Bi2Ni2TiMg (P1, no. 1)
functional: ML-r²SCAN+rVV10
static dielectric constant: 32.7

Sc3Ba24Sb2P3SeN6 (P6_3/mmc, no. 194)
functional: ML-r2SCAN meta-GGA
bulk modulus: 20.6 GPa

AlCaGeO4F (C2/c, no. 15), (1 0 0) facet
functional: ML-r2SCAN meta-GGA
ionization energy: 7.08 eV

film of Cd(0001) on Si2N2O(110)
functional: ML-r²SCAN+rVV10 with HSE06 band edges
electron barrier: 4.12 eV

BaTiO3/PbSnO3 interface, strained to SrZr0.75Hf0.25O3 (001)
functional: an ML model of a dielectric-dependent hybrid with spin–orbit coupling
remark: this method failed a lab check
electron barrier from the first layer into the second: 0.20 eV

Sc0.42Si0.32Al0.26Ox glass
functional: ML-HSE06 hybrid DFT
remark: a learned potential made the glass
estimated gap with tail states: 5.48 eV

CuCo18La2Ge7 (P-4m2, no. 115)
functional: ML-r2SCAN meta-GGA
shear modulus: 57 GPa

Sn2BeMgP4 (I-4, no. 82), substitutional Se on the P site
functional: ML-r²SCAN with HSE06 band edges
remark: further charges may be stable
transition level above valence band (0/-1): 1.52 eV

NbIr4Fe3 (R-3m, no. 166)
functional: ML-r2SCAN meta-GGA
bulk modulus: 258 GPa

AlN (P63mc), Au on Al's site
functional: an ML model of the study of a defect (r²SCAN, against HSE06's band edges, with one trapped carrier's self-interaction removed)
remark: further charges may be stable
defect's formation energy in mid-gap, under the growth that favours it: 6.21 eV

HgAg4Be4Ge2Se7S5 (Cc, no. 9)
functional: ML-r2SCAN meta-GGA
remark: without LO-TO splitting
highest zone-center phonon: 534 cm⁻¹

GaAs/In0.625Al0.25Ga0.125As0.8125P0.1875 on InP(001)
functional: ML-HSE06 with spin–orbit coupling
remark: this method failed a lab check
electron barrier from the first layer into the second: 0.05 eV

Rh3RuSc4Cl24 (Ama2, no. 40)
functional: ML-r2SCAN meta-GGA
static dielectric constant: 6.54

SnAl6Ba2Te12 (P4/n, no. 85)
functional: ML-r²SCAN and r²SCAN+rVV10
electronic permittivity: 7.54

Al2Ge4O11 (P-1)
functional: ML-r2SCAN meta-GGA
estimated band gap: 3.30 eV

Al14Mg3O24 (Cm, no. 8), substitutional Li on the Mg site, in the growth that favours it most
functional: ML-r²SCAN with HSE06 band edges
remark: further charges may be stable
formation energy with Fermi level in mid gap: -0.24 eV

LiHfGa6SiIr3 (C2/m)
functional: ML-r2SCAN meta-GGA
bulk modulus: 144 GPa

Sc3Zr3C4 (R-3m, no. 166)
functional: ML-r2SCAN meta-GGA
plasma frequency: 2.46 eV

Ti3MgLi2O8 (P6_3mc, no. 186)
functional: ML-r2SCAN meta-GGA
formation energy: -3.08 eV per atom

Ba0.5Sr0.5HfO3/SrTiO3 interface, strained to Ba0.5Ca0.5ZrO3 (001)
functional: an ML model of a dielectric-dependent hybrid with spin–orbit coupling
remark: this method failed a lab check
electron barrier from the first layer into the second: -1.95 eV

niobium trisulphide (NbS3) (P-1, no. 2), substitutional O on the S site
functional: ML-HSE06 hybrid DFT
remark: further charges may be stable
transition level above valence band (+1/0): 0.43 eV

GaSn6SbPt4 (Pn-3m), (111) surface
functional: ML-r2SCAN meta-GGA
surface energy: 0.60 J/m²

Cu2MgSiTe2Se2 (C2)
functional: ML-r2SCAN meta-GGA
electronic permittivity by r2SCAN: 8.5

C10H8Si3 (P-1, no. 2)
functional: ML-r²SCAN+rVV10
estimated band gap: 3.30 eV

Ga2RhHf6 (P-62m, no. 189)
functional: ML-r2SCAN meta-GGA
estimated band gap: 0.00 eV

CuMgSrF6 (P-31c, no. 163), at 300 K
functional: ML-r²SCAN+U
isotopically pure lattice thermal conductivity: 2.80 W/(m K)

Au10Ag11Ta6Se6S3 (I4/mmm, no. 139)
functional: ML-r²SCAN+rVV10
plasma frequency: 3.28 eV

OsTa4 (I4/m, no. 87)
functional: ML-r2SCAN meta-GGA
shear modulus: 96 GPa

gallium monoarsenide (GaAs) (F-43m, no. 216), substitutional Cr on the As site
functional: ML-HSE06 hybrid DFT
remark: further charges may be stable
transition level above valence band (0/-1): 0.61 eV

1L-BiOBr in contact with Sn(100)
functional: ML-r²SCAN+rVV10
unrelaxed work of separation: 0.28 J/m²

ZnSe(001) contacted by LaGa2
functional: ML-r2SCAN meta-GGA
interface energy: -0.79 J/m²

amorphous Si47Zr34Hf19 oxide
functional: ML-r²SCAN with HSE06's shift
remark: a learned potential made the glass; this method failed a lab check
estimated Tauc gap: 5.62 eV